{"compound": "hexagonal CRhV2", "space_group": "P63/mmc", "system": "(10-12) surface plane", "method": "ML-DFT-r2SCAN", "WF [eV]": 3.91}
{"compound": "GaAs0.6875Sb0.3125/Al0.3125Ga0.6875As0.9375Sb0.0625 on InP(001)", "method": "ML-HSE06+SOC", "remark": "this method failed a lab check", "Ec(Al0.3125Ga0.6875As0.9375Sb0.0625) - Ec(GaAs0.6875Sb0.3125) [eV]": 0.16}
{"compound": "amorphous La2O3-SiO2-Al2O3 (35.9 mol% La2O3 and 4.9 mol% Al2O3, balance SiO2)", "method": "ML-DFT-r2SCAN", "remark": "a learned potential made the glass", "zero-frequency dielectric constant": 14.7}
{"compound": "Fd-3m La2Zr2O7(110) on Pm-3m CsBr(110)", "method": "ML-r²SCAN+rVV10", "remark": "this method failed a lab check", "interface separation energy [J/m2]": 0.41}